Output of a DFT surrogate for real and hypothetical materials (not simulated directly)

crystal, symmetry, functional, formation enthalpy [eV per atom]
TiTc2Si6, #69, ML-DFT (r2SCAN), -0.47
Ca4ScIn3Ga4O16, #1, ML-r2SCAN+U, -2.59
Mg2CoIrGe2, #72, ML-DFT (r2SCAN), -0.33
RbCrScCl6, #163, ML-r2SCAN+rVV10, -2.10
La4LuSc2U, P4/mmm, ML-DFT (r2SCAN), 0.11
Y2NiZn4Ga3, #115, ML-DFT (r2SCAN), -0.46
RbCu2MnCl8, #2, ML-r2SCAN+U+rVV10, -1.15
Ca2CrTaTe6, #14, ML-r2SCAN+U, -0.94